These calculated values have been blurred a little, so none is exact

compound & symmetry & system & functional & remark & result \\
\hline
wurtzite ZnO & P63mc & one Sn atom in place of a host Zn atom with a single Ag atom replacing Zn as its nearest neighbour & approximate HSE06 & - & binding energy (attraction positive) for Ag_Zn(-1) + Sn_Zn(+2) → Ag_Zn–Sn_Zn(+1) 0.97 eV \\
zinc-blende InP & - & substitutional C on the P sublattice paired with substitutional Cd on the In sublattice & approximate HSE06 & C_P–Cd_In can rearrange into a lower defect & binding energy associated with C_P(-1) + Cd_In(-1) → C_P–Cd_In(-2) -0.11 eV \\
m-HfO2 & - & substitutional Nb on the Hf site directly beside one In atom in place of a host Hf atom & approximate HSE06 & - & binding energy (positive if they attract) (In_Hf(0) + Nb_Hf(+1) → In_Hf–Nb_Hf(+1)) 0.11 eV \\
beta-Ga2O3 & C2/m & Fe on the Ga sublattice in the first coordination shell of one Cl atom in place of a host O atom & approximate HSE06 & - & Fermi-level-dependent binding energy at the conduction band's bottom 0.64 eV \\
α-Al2O3 & R-3c & Ca replacing an Al atom paired with substitutional Ti on the Al sublattice & approximate HSE06 & - & complex binding energy for total charge +1 0.01 eV \\
litharge-type SnO & - & F in place of one O atom paired with substitutional N on the O sublattice & approximate HSE06 & - & fixed-charge binding energy (q = 0) 0.45 eV \\
hexagonal BN & - & Al on B's site next to Mg on B's site & approximate HSE06 & Al_B–Mg_B(0) has rearranged away from the named sites & E_B (neutral) 0.99 eV \\
β-Si3N4 & - & nearest-neighbor pair of substitutional Hf on the Si sublattice and C at a N site & approximate HSE06 & - & binding energy for all-neutral constituents -0.73 eV \\